At the ML-r2SCAN level, Nd₂MoTe₄O₁₄ [P1̄, triclinic] shows an effective mass (holes) of 4.6 m0.
According to ML-r²SCAN+U, Mg6ZnCoO8 [P4/mmm] has an effective mass (holes) of 3.18 m0.
At the ML model of a calculation of effective masses (r²SCAN on HSE06's structure, without spin-orbit coupling) level, the magnesium aluminum oxide Mg₃Al₄O₉ [C2/m, monoclinic] shows a direction-averaged hole mass of 3.9 m0.
At the ML-r2SCAN level, CsPrScTcF14 [P-1] shows an effective mass (holes) of 27.5 m0.
According to ML-r²SCAN+rVV10, AgHg2BSe4 [Pmn21] has an effective mass (holes) of 0.86 m0.
At the ML-r²SCAN+U level, BaCaP₂O₆ [C2/c, monoclinic] shows an effective mass (holes) of 2.89 m0.
At the ML-r2SCAN level, MgS2 [I4mm] shows an effective mass (holes) of 0.89 m0.
According to ML-r²SCAN+rVV10, KCrAs₂OSe₆ [C2, monoclinic] has an effective mass (holes) of 2.13 m0.